ML-r2SCAN+rVV10 gives platinum tetrafluoride (P-1) a band-gap shift per unit pressure of 11 meV/GPa. ML-r2SCAN+rVV10 with HSE06 band edges predicts that Cu on Ta's site in Cu3TaSe4 (P-43m) (in the growth that favours it most) (remark: further charges may be stable) has an E_form at the VBM (q = 0) of 1.28 eV. ML-r2SCAN meta-GGA predicts that TaZrAs4 (C2/m) has a DOS at E_F of 0.323 per eV per atom. ML-r2SCAN meta-GGA gives the (010) surface of Sr2SnO4 (Cmce) an occupied surface-state energy relative to the VBM of 0.173 eV.